Machine-learning estimates, not calculations

Within ML-estimated HSE06, one B atom in place of a host Hf atom and I on the O sublattice on neighbouring sites in monoclinic HfO2 (remark: shallow levels aren't counted) is found to have a +2/0 charge-state transition energy above the VBM of 1.69 eV.
Within ML-estimated HSE06, a nearest-neighbor pair of Cl on the C site and a Ca atom occupying a C site in 4H-SiC [P63mc] is found to have an energy gain upon Ca_C(-1) + Cl_C(+2) → Ca_C–Cl_C(+1) of 2.63 eV.